Estimated by a model fitted to DFT

Formula	Space group	Case	Theory	Result
4H-silicon carbide	-	Ga–B defect pair (GaC–BSi)	ML-estimated DFT-HSE06	binding energy (positive if they attract) (B_Si(-1) + Ga_C(+1) → B_Si–Ga_C(0)) 2.07 eV
zinc-blende GaP	F-43m	Mg on Ga's site next to a vacancy of Ga	ML-DFT-HSE06	binding energy (positive if they attract) (Mg_Ga(-1) + v_Ga(-2) → Mg_Ga–v_Ga(-3)) -0.37 eV
germanium	-	Te–Si defect pair (TeGe–SiGe)	ML-DFT-HSE06	binding energy (positive if they attract) (Fermi level at the valence band's top) -0.08 eV
rutile titanium dioxide	-	H–S defect pair (H$_\text{i}$–S$_\text{O}$)	ML-estimated DFT-HSE06	binding energy (positive if they attract) (S_O(0) + H_i(0) → S_O–H_i(0)) -0.04 eV
gallium antimonide	-	Si–B defect pair (SiSb–BGa)	estimated DFT-HSE06	binding energy (positive if they attract) (B_Ga(0) + Si_Sb(-1) → B_Ga–Si_Sb(-1)) -0.13 eV
zinc selenide	-	Be–Hf defect pair (Be$_\text{i}$–Hf$_\text{Zn}$)	ML-estimated DFT-HSE06	binding energy (positive if they attract) (Fermi level at the valence band's top) -1.44 eV
wurtzite AlN	P63mc	Sn on Al's site next to Zn on Al's site	estimated DFT-HSE06	binding energy (positive if they attract) (Sn_Al(-1) + Zn_Al(-1) → Sn_Al–Zn_Al(-2)) -0.31 eV
fluorite calcium fluoride	-	Sb–Nb defect pair (SbCa–NbCa)	surrogate DFT-HSE06	binding energy (positive if they attract) (between neutral defects) 1.93 eV
C	Fd-3m	As on C's site next to interstitial Cr	ML-estimated DFT-HSE06	binding energy (positive if they attract) (As_C(+1) + Cr_i(0) → As_C–Cr_i(+1)) 1.26 eV
rhombohedral LaAlO3	R-3c	interstitial Fe next to interstitial Ni	ML-DFT-HSE06	binding energy (positive if they attract) (between neutral defects) 0.51 eV
β-silicon nitride	P6$_3$/m	Cr–Mg defect pair (Cr$_\text{i}$–Mg$_\text{Si}$)	ML-DFT-HSE06	binding energy (positive if they attract) (Mg_Si(0) + Cr_i(+2) → Mg_Si–Cr_i(+2)) 2.86 eV
monoclinic ZrO2	P21/c	Y on Zr's site next to interstitial Cl	estimated DFT-HSE06	binding energy (positive if they attract) (Fermi level at mid-gap) 0.38 eV
β-Ga2O3	C2/m	Cd on Ga's site next to Cu on Ga's site	ML-DFT-HSE06	binding energy (positive if they attract) (between neutral defects) 0.52 eV
bixbyite In2O3	Ia-3	Be on In's site next to Y on In's site	ML-DFT-HSE06	binding energy (positive if they attract) (Be_In(-1) + Y_In(0) → Be_In–Y_In(-1)) 0.19 eV
disilicon dinitride oxide	Cmc2$_1$	Lu–Al defect pair (LuSi–AlSi)	ML-predicted DFT-HSE06	binding energy (positive if they attract) (between neutral defects) 0.68 eV
gallium nitride	-	In–Br defect pair (InGa–BrN)	estimated DFT-HSE06	binding energy (positive if they attract) (Br_N(0) + In_Ga(0) → Br_N–In_Ga(0)) 0.14 eV
α-alumina	-	Se–N defect pair (SeO–NO)	ML-estimated DFT-HSE06	binding energy (positive if they attract) (N_O(+3) + Se_O(+2) → N_O–Se_O(+5)) -0.27 eV
cubic yttrium oxide	-	Ni–H defect pair (Ni$_\text{i}$–H$_\text{i}$)	surrogate DFT-HSE06	binding energy (positive if they attract) (H_i(-1) + Ni_i(+1) → H_i–Ni_i(0)) 0.69 eV
polar orthorhombic hafnium oxide	Pca2$_1$	Sc–Lu defect pair (ScHf–LuHf)	ML-estimated DFT-HSE06	binding energy (positive if they attract) (Fermi level at mid-gap) -0.15 eV
c-boron arsenide	-	Mo–Al defect pair (MoB–AlB)	estimated DFT-HSE06	binding energy (positive if they attract) (between neutral defects) 0.1 eV
BN	F-43m	interstitial F next to interstitial Mn	ML-estimated DFT-HSE06	binding energy (positive if they attract) (between neutral defects) 4.51 eV
diamond cubic Si	Fd-3m	Pd on Si's site next to Pt on Si's site	ML-DFT-HSE06	binding energy (positive if they attract) (Fermi level at the conduction band's bottom) 1.02 eV
zinc-blende SiGe	F-43m	Co on Si's site next to interstitial Fe, an ordered alloy	ML-DFT-HSE06	binding energy (positive if they attract) (Co_Si(-1) + Fe_i(0) → Co_Si–Fe_i(-1)) 0.36 eV
zircon (ZrSiO$_4$)	-	Be–P defect pair (Be$_\text{i}$–P$_\text{Si}$)	ML-DFT-HSE06	binding energy (positive if they attract) (P_Si(-3) + Be_i(0) → P_Si–Be_i(-3)) 1.63 eV